Source of all values: a machine-learned model estimating the named method's output, not calculations or measurements. Some random noise has been added.

The short answer is that the ML-estimated HSE06 attachment energy (one extra neutral interstitial joining a neutral cluster, positive if bound) for a cluster of four Sb substituted next to a vacancy in germanium (Ge) with a single W interstitial attached is 1.62 eV.
The ML-estimated HSE06 value of the capture energy (drop in energy on adding one neutral interstitial to the neutral cluster) for the complex formed when the N interstitial joins a cluster of two As substituted next to a vacancy in diamond cubic Si (Fd-3m) is about 2.70 eV.
ML-estimated HSE06 interstitial trapping energy for the complex formed when an interstitial Ti atom joins a vacancy decorated with one C on adjacent substitutional sites in Si (elemental silicon) (remark: all defects neutral): about 4.3 eV.
We consider a defect pair of Cd on the Ge site and Li on the Ge site in zinc-blende Si0.5Ge0.5 (an ordered alloy), for which the ML-estimated HSE06 binding energy for neutral defects (energy released on pairing) is about 2.08 eV.
ML-estimated HSE06 sequential binding energy (energy with which the preformed neutral cluster holds one further neutral interstitial) for a vacancy decorated with two Be on adjacent substitutional sites in Si-I after capturing a single Cr interstitial: 2.0 eV.
Modelling Nb on Ge's site next to Pd on Ge's site in diamond-cubic Ge (Fd-3m) with ML-estimated HSE06, one finds that the association energy for neutral pair from neutral constituents (positive means attraction) is about 1.9 eV.
At the ML-estimated HSE06 level, the association energy for neutral defects (energy cost of separating the pair) for a complex of a substitutional As atom and vanadium at an interstitial site in Si is 0.6 eV.
Based on ML-estimated HSE06, the binding energy (positive if they attract) (between neutral defects) for an interstitial Mn atom complexed with Al replacing Si in zinc-blende SiGe (chemically ordered alloy) is estimated at 1.59 eV.
If ML-estimated HSE06 is used for a monovacancy with four Bi substituted in its first shell in elemental silicon with S at an interstitial site attached, the resulting interstitial trapping energy (energy before capture minus energy after, neutral charge states throughout) is about 0.29 eV.
For B on Ge's site next to S on Ge's site in zinc-blende SiGe (F-43m, an ordered alloy), the binding energy (positive if they attract) (between neutral defects) at the ML-estimated HSE06 level of theory is about 0.9 eV.
We consider the Zr interstitial added to the vacancy-centred B4V cluster in silicon (Si), for which the ML-estimated HSE06 incremental binding energy (separate cluster and interstitial minus the combined complex, all neutral) is about 4.5 eV.
For a system consisting of Al on Ge's site next to Fe on Ge's site in zinc-blende SiGe (F-43m, an ordered alloy), the ML-estimated HSE06 E$_{bind}$ for neutral pair from neutral constituents (energy cost of separating the pair) is about 0.4 eV.
Within the ML-estimated HSE06 approximation, the interstitial trapping energy for the complex formed when an interstitial Li atom joins the dopant-decorated vacancy N2V in diamond-cubic Ge (Fd-3m) (remark: all defects neutral) takes the value 2.55 eV.
ML-estimated HSE06 | the complex formed when an extra Ta atom between lattice sites joins a vacant site bordered by three P in substitutional positions in diamond-cubic Ge (Fd-3m) | neutral-interstitial binding energy | about 3.2 eV
Turning to the zirconium–magnesium complex (Zr_Si–Mg_Si) in silicon (Si), the ML-estimated HSE06 complex binding energy (neutral defects, isolated defects minus complex) amounts to 2.2 eV.
With exchange and correlation described by ML-estimated HSE06, the Eb (neutral pair from neutral constituents, energy released on pairing) for a defect pair of substitutional gold and substitutional sodium in diamond-cubic Ge is 1.70 eV.
